Approximate values: calculated results with some random noise added.

The approximate r2SCAN+rVV10 with HSE06 band edges data give the CBM of the top layer relative to the bottom layer for a vertical PdSe2/PtSSe heterostructure of monolayers as about 0.35 eV.
For the Ge–Zn complex (Ge_Ga–Zn_Ga) in alpha-GaN, approximate HSE gives the binding energy of the complex for Fermi level at the conduction band minimum (isolated defects minus complex) as 0.55 eV.
The predicted binding energy of the complex for neutral defects (isolated defects minus complex) for the Y–N complex (Y_Al–N_i) in 2H-AlN, using approximate HSE, is about 0.40 eV.
For the Si0.5Ge0.5/amorphous Ti0.62(Si,Ge)0.38 interface (sample 1) with C in place of Si at site 2 of layer 3 (neighboring atoms: 2 Ge and 2 Si), the segregation energy relative to the bulk expected from approximate r2SCAN (Ansatz, on VASP's structure) is 0.05 eV.
Density functional theory with approximate HSE puts the binding energy of the complex for neutral defects (isolated defects minus complex) for the N–H complex (N_O–H_i) in cubic Y2O3 at about 4.5 eV.
The short answer is that the approximate HSE06 + spin-orbit coupling CBM of the second layer relative to the first layer for the ZnSe/MgS0.9375Se0.0625 heterojunction, strained to GaAs (001) is about 0.6 eV.
